Estimates, from a fitted model

For each compound: ML-estimated fundamental band gap [eV]; ML-estimated bulk modulus [GPa]
SbH4PCl6 (No. 15): 3.9 10
BaPrCuSe3 (No. 62): 1.9 48
Ca0.95Sr0.05SeO4: 5.0 76
Ba2O2S3Sb2 (P21/c): 2.4 33
Y2FeBO6: 2.4 180
CsV5Te8: 0.04 34
SrMgGeS4: 3.3 42
CdFe2O3.97S0.03: 1.9 160
CaRu4Mg3O12 (Im-3): 0.25 200
TbSbSe2O: 0.9 63
RbSmCdS3: 3.1 32
CrP0.9Sb0.1Se3: 1.0 36
LiIn2AgS4: 2.4 47
SrHf0.38Ti0.62O3: 3.4 160
GaSb0.66P0.34: 1.1 69
HBi3(ISe2)2: 1.1 26
Ag0.38Pb0.31Ba0.248Sr0.062F2: 3.4 51
Zn0.9Mn0.1Te: 2.3 48
P2S4O13: 4.9 12
Ga2Se0.9Te2.1: 1.3 37
Rb2Cd8Ga10WS26: 3.0 37
Ag4Sb6Se11: 0.8 46
Ir6Ga32S21: 1.9 80
K2Ga2GeS6: 3.2 23